Machine-learning estimates, not calculations

With ML-predicted r²SCAN+rVV10, we obtain for P63/mmc Nd(0001) on P3121 GaAsO4(0001) (remark: this method failed a lab check: work of separation) a work per unit area to separate the interface into two free surfaces of 3.41 J/m². Calculations on the cubic scandium trialuminide (100)/cubic ruthenium disulfide (100) interface with ML-predicted r²SCAN+rVV10 (remark: this method failed a lab check: work of separation) yield a work per unit area to separate the interface into two free surfaces of 2.28 J/m². Calculations on the hexagonal Mo2GaC(10-12)/trigonal titanium disulfide (0001) interface with ML-predicted r²SCAN+rVV10 (remark: this method failed a lab check: work of separation) yield a work per unit area to separate the interface into two free surfaces of 1.57 J/m². With ML-predicted r²SCAN+rVV10, we obtain for Pnma YF3(010) on P212121 Ag2SiO3(011) a work per unit area to separate the interface into two free surfaces of 0.74 J/m². Calculations on the hexagonal cobalt(10-11)/hexagonal manganese telluride (10-10) interface with ML-predicted r²SCAN+rVV10 (remark: this method failed a lab check: work of separation) yield a work per unit area to separate the interface into two free surfaces of 1.62 J/m². Calculations on the tetragonal CuBSe2(101)/monoclinic zirconium triselenide (001) interface with ML-predicted r²SCAN+rVV10 yield a work per unit area to separate the interface into two free surfaces of 0.4 J/m². Calculations on the cubic SiGe(110)/rhombohedral cadmium chloride (0001) interface with ML-predicted r²SCAN+rVV10 yield a work per unit area to separate the interface into two free surfaces of 0.2 J/m². Calculations on P4/mmm NbIr(100) on R-3c LaCuO3(10-14) with ML-predicted r²SCAN+rVV10 yield a work per unit area to separate the interface into two free surfaces of 5.58 J/m². Calculations on P6/mmm LaZn5(10-10) on I4/mcm Co2B(110) with ML-predicted r²SCAN+rVV10 yield a work per unit area to separate the interface into two free surfaces of 3.91 J/m². With ML-predicted r²SCAN+rVV10, we obtain for P6222 TaGe2(0001) on P63/mmc Mg(0001) a work per unit area to separate the interface into two free surfaces of 1.98 J/m². Calculations on Pm-3m SrHg(110) on P4/mmm TiAl(110) with ML-predicted r²SCAN+rVV10 yield a work per unit area to separate the interface into two free surfaces of 1.68 J/m². Calculations on the hexagonal Hf5Ge3(0001)/orthorhombic ruthenium diboride (100) interface with ML-predicted r²SCAN+rVV10 yield a work per unit area to separate the interface into two free surfaces of 3.98 J/m².